Estimated by a model fitted to DFT

We ran estimated r²SCAN+rVV10 on F-43m InSb(110) on R-3 TiNb3O6(10-11) and found that its work of separation is 0.5 J/m². When a ZrTe2(0001) (P-3m1)/YNi2(111) (Fd-3m) junction is calculated with estimated r²SCAN+rVV10, the work of separation is 1.9 J/m². We ran estimated r²SCAN+rVV10 on a CrO2(110) (P4_2/mnm)/Ba2HfS4(110) (I4/mmm) junction (remark: this method failed a lab check: work of separation) and found that its work of separation is 1.3 J/m². We ran estimated r²SCAN+rVV10 on a B13C2(0001) (R-3m)/Hf3Al3C5(0001) (P6_3/mmc) junction and found that its work of separation is 3.2 J/m². We ran estimated r²SCAN+rVV10 on Fm-3m Ca(110) on Pm-3m NbIr3(100) and found that its work of separation is 3.1 J/m². We ran estimated r²SCAN+rVV10 on a K2PtCl6(111) (Fm-3m)/K3Sb(0001) (P6_3/mmc) junction and found that its work of separation is 0.6 J/m². When a ScAlN2(010) (Pmc2_1) [wurtzite (10-10)]/KMgF3(110) (Pm-3m) junction is calculated with estimated r²SCAN+rVV10, the work of separation is 1.1 J/m². When a HfH2(101) (I4/mmm)/ZnGeP2(100) (I-42d) junction is calculated with estimated r²SCAN+rVV10 (remark: this method failed a lab check: work of separation), the work of separation is 1.7 J/m². When Im-3m Ta(100) on P3221 SiO2(01-11) is calculated with estimated r²SCAN+rVV10 (remark: this method failed a lab check: work of separation), the work of separation is 2.8 J/m². We ran estimated r²SCAN+rVV10 on a ThO2(110) (Fm-3m)/Cr2O3(01-12) (R-3c) junction and found that its work of separation is 1.4 J/m². When a KHoS2(10-14) (R-3m)/ZnSe(110) (F-43m) junction is calculated with estimated r²SCAN+rVV10, the work of separation is 0.6 J/m². We ran estimated r²SCAN+rVV10 on a Co2FeAl(110) (Fm-3m)/AuZn(100) (Pm-3m) junction and found that its work of separation is 3.1 J/m².